ML estimates for materials that may not exist:

We ran ML-r2SCAN on Zr2Ti15CoHg9 [F-43m] and found that its ω_p is 1.57 eV. When a ZrB2/β-Ga2O3(010) Schottky contact is calculated with ML-r2SCAN, the areal energy density of the interface is 0.66 J/m^2. We ran ML-r2SCAN+U on MnIn(LaO3)2 [P-1] and found that its shear modulus is 59 GPa. We ran ML-HSE06 on cesium thallium iodide (CsTlI4) [P21/c] and found that its predicted band-gap energy is 2.10 eV. When SbAu3S3O [Amm2] is calculated with ML-HSE06, the predicted band-gap energy is 1.07 eV. When P213 FeSi(110) on Fm-3m PbTe(100) is calculated with ML-r2SCAN+rVV10 with HSE06 band edges, the valence band offset (FeSi relative to PbTe) is -0.11 eV. When potassium zinc silicide (K2ZnSi) [P63/m] is calculated with ML-r2SCAN, the predicted band-gap energy is 0.42 eV. We ran ML-r2SCAN on intermetallic LaYNi6 [Pnna] and found that its formation energy per atom is -0.28 eV per atom. We ran ML-r2SCAN+rVV10 on the (0001) surface of W3Te2Se4 [P-6m2] and found that its ionization energy is 4.94 eV. We ran ML-r2SCAN with HSE06 band edges on Rb-site Ba in RbMgF3 (rubidium magnesium fluoride) [P63/mmc] (in the growth that favours it most) (remark: further charges may be stable) and found that its defect formation energy with E_F halfway between the VBM and CBM is -1.94 eV. When the (101) surface of Nb6WPt [I4/mmm] is calculated with an ML model of the study of adsorption in HSE06 (starting from r2SCAN's structures), the E_ads of NH3 (HSE06) is -1.14 eV. We ran ML-r2SCAN on intermetallic Fe2ZrIn [P321] and found that its mean linear CTE at 300 K is 12.0 ppm/K. We ran ML-r2SCAN on the interface between Ca3Ti and HfSiO4, interfacial oxygen 2 nm⁻² (remark: a learned potential made the glass) and found that its W_sep (unrelaxed) is 2.81 J/m^2. We ran ML-r2SCAN on amorphous Si62La31Ta7 oxide (remark: a learned potential made the glass) and found that its predicted band gap including tail states is 4.39 eV. When Zn-site Fe in ordered Mg0.5Zn0.5Se [I-42d] is calculated with ML-HSE06 (remark: further charges may be stable), the (+1/0) charge transition level above the VBM is 0.62 eV. When glassy Ba0.82Ta0.18O1.27 is calculated with ML-r2SCAN with HSE06's shift (remark: a learned potential made the glass; this method failed a lab check), the predicted E_g (Tauc) is 4.22 eV.